Neural-network predictions for real and hypothetical materials (not calculations):

Co3 Fe2 Ge1 (P-3m1) by ML-r2SCAN meta-GGA -> least unscreened plasma energy over polarisations 5.3 eV
Ta16Zn4Fe5Ru15 (P4/mmm) by ML-r2SCAN meta-GGA -> least unscreened plasma energy over polarisations 1.4 eV
Mo4 Ta1 W4 (I4/mmm) by ML-r2SCAN meta-GGA -> least unscreened plasma energy over polarisations 6.7 eV
YAu2Ga (R-3m) by ML-r2SCAN meta-GGA -> least unscreened plasma energy over polarisations 5.3 eV